crystal, functional, remark, result
"Si0.125Ge0.84375Sn0.03125/In0.25Ga0.75As0.25P0.75 interface, coherently strained to (110)-oriented AlAs0.375P0.625", ML-HSE06+SOC, this method failed a lab check, conduction band lineup (In0.25Ga0.75As0.25P0.75 measured from Si0.125Ge0.84375Sn0.03125) 0.4 eV
Si0.75Ge0.25/Si0.125Ge0.875 on Si0.34375Ge0.65625(001), ML-HSE06+SOC, this method failed a lab check, conduction band lineup (Si0.125Ge0.875 measured from Si0.75Ge0.25) 0.5 eV
"In0.1875Ga0.8125N/In0.375Al0.625N interface, coherently strained to (0001)-oriented Al0.4375Ga0.5625N", ML-HSE06+SOC, this method failed a lab check, conduction band lineup (In0.375Al0.625N measured from In0.1875Ga0.8125N) 0.1 eV
"In0.4375Al0.25Ga0.3125P/GaAs interface, coherently strained to (001)-oriented AlAs", ML-HSE06+SOC, this method failed a lab check, conduction band lineup (GaAs measured from In0.4375Al0.25Ga0.3125P) -0.3 eV
"GaAs0.25Sb0.75/In0.6875Al0.3125As interface, coherently strained to (001)-oriented In0.125Ga0.875As", ML-HSE06+SOC, this method failed a lab check, conduction band lineup (In0.6875Al0.3125As measured from GaAs0.25Sb0.75) -0.4 eV
"In0.3125Ga0.6875N/GaN interface, coherently strained to (0001)-oriented AlN", ML-HSE06+SOC, this method failed a lab check, conduction band lineup (GaN measured from In0.3125Ga0.6875N) 0.9 eV
"In0.9375Ga0.0625P/AlAs interface, coherently strained to (001)-oriented In0.125Ga0.875As", ML-HSE06+SOC, this method failed a lab check, conduction band lineup (AlAs measured from In0.9375Ga0.0625P) 0.3 eV
"Hg0.125Mg0.875Se0.25Te0.75/Zn0.0625Cd0.5625Mg0.375Te interface, coherently strained to (001)-oriented CdTe", ML-HSE06+SOC, this method failed a lab check, conduction band lineup (Zn0.0625Cd0.5625Mg0.375Te measured from Hg0.125Mg0.875Se0.25Te0.75) 0.0 eV
InAs0.4375P0.5625/Al0.0625Ga0.9375As0.75Sb0.25 on GaAs(001), ML-HSE06+SOC, this method failed a lab check, conduction band lineup (Al0.0625Ga0.9375As0.75Sb0.25 measured from InAs0.4375P0.5625) 0.4 eV
"Al/GaAs0.625Sb0.375 interface, coherently strained to (001)-oriented GaAs", ML-HSE06+SOC, this method failed a lab check, conduction band lineup (GaAs0.625Sb0.375 measured from Al) 0.2 eV
Hg0.625Zn0.375Se/In0.875Al0.125P on InAs(110), ML-HSE06+SOC, this method failed a lab check, conduction band lineup (In0.875Al0.125P measured from Hg0.625Zn0.375Se) 0.7 eV
"In0.375Al0.4375Ga0.1875As/CdS0.75Se0.25 interface, coherently strained to (001)-oriented GaP", ML-HSE06+SOC, this method failed a lab check, conduction band lineup (CdS0.75Se0.25 measured from In0.375Al0.4375Ga0.1875As) -0.7 eV
GaAs0.3125Sb0.6875/GaAs0.9375Sb0.0625 on In0.3125Ga0.6875As(001), ML-HSE06+SOC, this method failed a lab check, conduction band lineup (GaAs0.9375Sb0.0625 measured from GaAs0.3125Sb0.6875) -0.4 eV
"Al0.625Ga0.375N/ZnO interface, coherently strained to (0001)-oriented GaN", ML-HSE06+SOC, this method failed a lab check, conduction band lineup (ZnO measured from Al0.625Ga0.375N) -1.1 eV
"Al0.875Ga0.125As0.5625P0.4375/Al0.375Ga0.625As0.75Sb0.25 interface, coherently strained to (001)-oriented GaAs", ML-HSE06+SOC, this method failed a lab check, conduction band lineup (Al0.375Ga0.625As0.75Sb0.25 measured from Al0.875Ga0.125As0.5625P0.4375) 0.4 eV
"In0.3125Ga0.6875As/InAs interface, coherently strained to (001)-oriented GaSb", ML-HSE06+SOC, this method failed a lab check, conduction band lineup (InAs measured from In0.3125Ga0.6875As) -0.1 eV
"In0.625Ga0.375As0.6875P0.3125/GaP0.3125Sb0.6875 interface, coherently strained to (001)-oriented InP", ML-HSE06+SOC, this method failed a lab check, conduction band lineup (GaP0.3125Sb0.6875 measured from In0.625Ga0.375As0.6875P0.3125) 0.6 eV
"In0.4375Al0.5625As/InP interface, coherently strained to (001)-oriented InP0.9375Sb0.0625", ML-HSE06+SOC, this method failed a lab check, conduction band lineup (InP measured from In0.4375Al0.5625As) -0.3 eV
"In0.375Al0.0625Ga0.5625P/In0.125Al0.1875Ga0.6875As interface, coherently strained to (001)-oriented InP", ML-HSE06+SOC, this method failed a lab check, conduction band lineup (In0.125Al0.1875Ga0.6875As measured from In0.375Al0.0625Ga0.5625P) -0.3 eV
"In0.5625Ga0.4375Sb0.0625P0.9375/GaAs interface, coherently strained to (001)-oriented In0.4375Ga0.5625P", ML-HSE06+SOC, this method failed a lab check, conduction band lineup (GaAs measured from In0.5625Ga0.4375Sb0.0625P0.9375) -0.1 eV
"Si0.21875Ge0.78125/In0.0625Al0.9375P interface, coherently strained to (001)-oriented GaAs", ML-HSE06+SOC, this method failed a lab check, conduction band lineup (In0.0625Al0.9375P measured from Si0.21875Ge0.78125) -0.4 eV
"Al0.625Ga0.375N/In0.125Al0.5625Ga0.3125N interface, coherently strained to (0001)-oriented AlN", ML-HSE06+SOC, this method failed a lab check, conduction band lineup (In0.125Al0.5625Ga0.3125N measured from Al0.625Ga0.375N) -0.6 eV
"InAs0.25P0.75/Al0.125Ga0.875As0.625Sb0.375 interface, coherently strained to (001)-oriented InP", ML-HSE06+SOC, this method failed a lab check, conduction band lineup (Al0.125Ga0.875As0.625Sb0.375 measured from InAs0.25P0.75) 0.3 eV
"InAs/MgS interface, coherently strained to (001)-oriented InP", ML-HSE06+SOC, this method failed a lab check, conduction band lineup (MgS measured from InAs) 1.4 eV